Approximate values from a learned model for real and hypothetical materials:

ML-r2SCAN run on Y3RuGe3 in C2/m, neutral Ru vacancy, Ru-rich finished: defect formation energy = 1.65 eV
ML-r2SCAN run on PdTi6Se2 in P-62m, neutral selenium vacancy, Se-rich finished: defect formation energy = 4.10 eV
ML-r²SCAN+rVV10 run on TiF4 in I4/mmm, neutral F vacancy, F-rich finished: defect formation energy = 3.80 eV
ML-r²SCAN+rVV10 run on Zn7CuY2 in P-4m2, neutral copper vacancy, Cu-rich finished: defect formation energy = 0.80 eV
ML-r2SCAN run on Cr5Li3Se8 in R-3m, neutral selenium vacancy, Se-rich finished: defect formation energy = 2.64 eV
ML-r2SCAN run on Ga2Hf in I4_1/amd, neutral gallium vacancy, Ga-rich finished: defect formation energy = 1.13 eV
ML-r2SCAN run on K4PbO5 in P-1, neutral potassium vacancy, K-rich finished: defect formation energy = 3.40 eV
ML-r2SCAN run on SnCa5 in Cmmm, neutral calcium vacancy, Ca-rich finished: defect formation energy = 0.63 eV
ML-r2SCAN run on In8Sc4Zr3Y in P4/mmm, neutral scandium vacancy, Sc-rich finished: defect formation energy = 1.64 eV
ML-r2SCAN run on KBa3Zr4N12 in Im-3m, neutral N vacancy, N-rich finished: defect formation energy = -0.64 eV
ML-r2SCAN run on Nb2TaSe4 in C2/m, neutral tantalum vacancy, Ta-rich finished: defect formation energy = 0.29 eV
ML-r2SCAN run on CeBa3KTe2 in R-3m, neutral tellurium vacancy, Te-rich finished: defect formation energy = 4.37 eV